Properties predicted by machine learning for materials that may not exist (not first-principles results)

At the ML-r²SCAN level, Mo5ReSe8 (molybdenum rhenium selenide) in P1, No. 1 shows a B0 of 47.1 GPa.